Neither calculated nor measured, every value below is a machine-learned model's estimate of what the named method would find. Some random noise has been added.

With surrogate r2SCAN, the work of separation for the Sc(0001)/ζ-Fe2N-type W2C(111) stack with O at 10.9 atoms per nm² between the layers (remark: not checked against measurements) is 1.94 J/m2.
In the surrogate r2SCAN description of Al on a host lattice site at the interface that Si(110) forms with Nb (bcc) (remark: an idealized interface), the segregation energy (dopant energy at the best interface site minus that inside the semiconductor) is about -1.7 eV.
Within the surrogate r2SCAN approximation, the interfacial dopant segregation energy for one In atom in place of a host Si atom located at the Si(111)/TiN (rock salt) boundary (remark: an idealized interface) takes the value about -1.41 eV.
Within the surrogate HSE06 approximation, the pair dissociation energy (energy needed to split the neutral pair into isolated neutral defects) for a single Ca atom replacing Ge paired with a substitutional Cd atom at nearest-neighbour distance in Ge (Fd-3m) takes the value 1.5 eV.
Our surrogate r2SCAN+rVV10 estimate of the separation energy per unit area (after relaxation, impurity kept on the side that minimizes the energy) for a layer of TiN(001) on a substrate of Al-ended 211 MAX-type V2AlC(0001) with a sheet density of 9.3e14 Ti atoms per cm² sandwiched between them (remark: this method has passed no lab check, and failed one on pairs that react) is 3.7 J/m2.
At the surrogate r2SCAN level, the dopant segregation energy (positive if the dopant prefers the semiconductor interior to every interface site) for As substituting for Si at an interface site in the TiRu/Si(001) stack (remark: an idealized interface) is about -0.87 eV.
In the surrogate r2SCAN+rVV10 description of the TiN(001)/PtSi(011) (MnP structure) junction incorporating Ti at 1/2 monolayer coverage (remark: this method has passed no lab check, and failed one on pairs that react), the separation energy per unit area (after relaxation, impurity kept on the side that minimizes the energy) is 3.69 J/m2.
[surrogate HSE06] The pair binding energy for a complex of the Zn interstitial and a single Bi atom replacing As at nearest-neighbour separation in AlAs (F-43m) (remark: all defects neutral) is about 0.3 eV.
With surrogate r2SCAN, the work of adhesion (energy per area to part the interface into relaxed surfaces, leaving the impurity where the energy is lower) for an interface holding F at an areal density of 12.0 nm^-2 between Ni(111) and ilmenite-type ZnTiO3(0001) (remark: not checked against measurements) is 0.4 J/m².
